Estimates for ideal, clean interfaces

Compound & Theory & Remark & Work of separation [J/m²] \\
\hline
P-3m1 Mg3Sb2(0001) on F-43m BN(111)A & ML-estimated r2SCAN+rVV10 & - & 1.72 \\
film of Sc$_{5}$Ge$_{3}$(10$\bar{1}$0) on TiAl$_{3}$(101) & ML-estimated r2SCAN+rVV10 & - & 2.66 \\
film of NbSe$_{3}$(001) on PtSn(10$\bar{1}$1) & ML-estimated r2SCAN+rVV10 & - & 1.19 \\
Fm-3m HfO2(110) on I4/mmm Ba2ZrS4(001) & ML-estimated r2SCAN+rVV10 & - & 0.67 \\
Pm-3m Ni3Si(110) on I-42d SiO2(110) & ML-estimated r2SCAN+rVV10 & this method failed a lab check: work of separation & 1.9 \\
film of Hf$_{3}$Al$_{3}$C$_{5}$(0001) on HfSi$_{2}$(001) & ML-estimated r2SCAN+rVV10 & - & 2.45 \\
film of Si(111) on K$_{2}$Se$_{3}$(110) & ML-estimated r2SCAN+rVV10 & - & 1.43 \\
film of Ti$_{5}$Se$_{4}$(110) on ScGe$_{2}$(010) & ML-estimated r2SCAN+rVV10 & - & 1.34 \\
film of Cs$_{2}$HgO$_{2}$(101) on TlAgTe(001) & ML-estimated r2SCAN+rVV10 & - & 0.43 \\
film of CoPt(001) on hexagonal ZnS(0001)A [4H polytype] & ML-estimated r2SCAN+rVV10 & this method failed a lab check: work of separation & 1.88 \\
film of VRh$_{3}$(111) on MoO$_{3}$(100) & ML-estimated r2SCAN+rVV10 & this method failed a lab check: work of separation & 1.41 \\
film of Ba$_{2}$ZrO$_{4}$(001) on Rb$_{2}$HgO$_{2}$(001) & ML-estimated r2SCAN+rVV10 & - & 0.89 \\